A machine-learned model estimated all of the following values to approximate the stated functional; they are not calculations or measurements. Some random noise has been added.

The ML-estimated r2SCAN number for the bulk-to-interface segregation energy of the Na/Si(110) interface with one Al atom in an interstitial position (remark: an idealized interface) is about -1.8 eV.
The short answer is that the ML-estimated r2SCAN segregation energy (minimum dopant energy over interface sites minus its energy within the semiconductor) for a substitutional Al atom at the plane of contact between Ca2N and Si(111) (remark: an idealized interface) is -0.60 eV.
The defect binding energy (pair and separate parts all uncharged, positive means bound) that ML-estimated HSE06 assigns to a defect pair in Al2O3 (C2/m) with vanadium substituting for Al next to a single In atom replacing Al is about 1.27 eV.
Within the ML-estimated HSE06 approximation, the complex binding energy (sum of the two neutral formation energies minus that of the neutral pair) for a pair of adjacent defects in SiGe comprising the Ta_i defect and a single W interstitial takes the value 1.3 eV.
